Machine-learning estimates, not calculations

According to surrogate HSE06, the 1NN complex of an empty Ga lattice site with substitutional In on the Ga site in zinc-blende GaP has a Fermi-level-dependent binding energy at the valence band's top of 0.15 eV. At the ML-estimated HSE06 level, Ge on the Ga sublattice with Ga on the Zn sublattice as its nearest neighbour in InGaZnO4 in P2/m (an ordered alloy) shows an association energy for Ga_Zn(+1) + Ge_Ga(+1) → Ga_Zn–Ge_Ga(+2) of -0.35 eV. At the ML-predicted HSE06 level, one Be atom in place of a host Ti atom immediately neighbouring a single As atom replacing O in rutile TiO2 shows a reaction energy gain for As_O(+5) + Be_Ti(-2) → As_O–Be_Ti(+3) of 2.33 eV. At the ML-estimated HSE06 level, Li occupying one Zr site adjacent to substitutional Y on the Hf site in HfZrO4 in Pc (an ordered alloy) (remark: shallow levels aren't counted) shows a ε(-1/-2) measured down from the conduction band edge of 4.12 eV. According to ML-estimated HSE06, As on the P sublattice paired with one Li atom in place of a host In atom at nearest-neighbour distance in zinc-blende InP has a binding energy (positive if they attract) (As_P(0) + Li_In(-1) → As_P–Li_In(-1)) of 0.34 eV. At the ML-HSE06 level, a nearest-neighbor pair of oxygen substituting for antimony and an Al_Ga substitution in zinc-blende GaSb in F-43m (remark: shallow levels aren't counted) shows an energy of the +1/-1 transition above the valence band top of 0.36 eV. At the ML-predicted HSE06 level, C on N's site next to Li on Si's site in beta-Si3N4 in P63/m shows a reaction energy gain for C_N(+1) + Li_Si(+1) → C_N–Li_Si(+2) of 3.74 eV. According to ML-estimated HSE06, a single O vacancy and Ca on the Si sublattice on neighbouring sites in sinoite (Si2N2O) (remark: shallow levels aren't counted) has a transition level above valence band (-1/-2) of 3.64 eV. At the ML-predicted HSE06 level, Cl occupying one O site and interstitial F side by side in wurtzite ZnO in P63mc (remark: shallow levels aren't counted) shows a E(+1/0) − E_VBM of 0.07 eV. According to ML-estimated r2SCAN, vacancy-mediated Ba_Ge (V_Ge partner) [+2] in Ge (diamond-cubic) has a migration barrier of 2.26 eV. At the ML-estimated HSE06 level, niobium at a hafnium site paired with zirconium on the hafnium site in hafnon, HfSiO4 shows a binding energy of the neutral pair of 0.01 eV. According to ML-estimated r2SCAN, the I_O–V_O complex carrying total charge +3 in SrTiO3 in I4/mcm (tetragonal) has a long-range migration barrier of 1.27 eV. At the ML-estimated r2SCAN level, B migration by the interstitial mechanism in LiTaO3 in R3c (rhombohedral, charge -1) shows a migration barrier of 1.35 eV. According to ML-estimated HSE06, a nearest-neighbor pair of Sc replacing a Ga atom and Sb on the Ga site in wurtzite GaN has an energy gain upon Sb_Ga(+2) + Sc_Ga(0) → Sb_Ga–Sc_Ga(+2) of 0.04 eV. According to surrogate HSE06, the P_Ge-C_i complex in zinc-blende SiGe (an ordered alloy) (remark: shallow levels aren't counted) has a (0/-1) level measured from the valence band maximum of 0.57 eV. According to ML-predicted HSE06, a germanium atom occupying a silicon site paired with interstitial manganese in silicon has a binding energy (positive if they attract) (Fermi level at the valence band's top) of -0.01 eV. At the ML-predicted HSE06 level, the Nb_B-Re_B pair in bulk hexagonal BN (remark: shallow levels aren't counted) shows a +4/+2 ionization level above the VBM of 0.6 eV. According to ML-predicted HSE06, the Zn_Al-Zn_Al complex in B3 AlAs (remark: shallow levels aren't counted) has an energy of the -1/-2 transition below the conduction band bottom of 1.8 eV. At the estimated HSE06 level, the K_Sn-Ta_Sn pair in tetragonal rutile SnO2 (remark: shallow levels aren't counted) shows a -1/-2 thermodynamic level (from VBM) of 1.24 eV. According to estimated HSE06, a Mo vacancy paired with interstitial Co in 2H-MoS2 in P63/mmc (remark: shallow levels aren't counted) has a transition level above valence band (-1/-2) of 0.96 eV. According to estimated HSE06, the first-neighbour pair formed by an extra Be atom between lattice sites and one Si atom in place of a host Be atom in bromellite (BeO) has a Fermi-level-dependent binding energy at mid-gap of -1.43 eV. According to ML-predicted HSE06, Hf on O's site next to Li on Hf's site in monoclinic HfO2 in P21/c (remark: shallow levels aren't counted) has a -1/-2 charge-state transition energy above the VBM of 4.68 eV. According to estimated HSE06, Cl on Si's site next to interstitial O in 4H-SiC has a binding energy for all-neutral constituents of 2.81 eV. According to ML-predicted HSE06, a single Si atom replacing O and a single Ge atom replacing Al on neighbouring sites in corundum (Al2O3) (remark: shallow levels aren't counted) has a transition level above valence band (+5/+3) of 1.7 eV.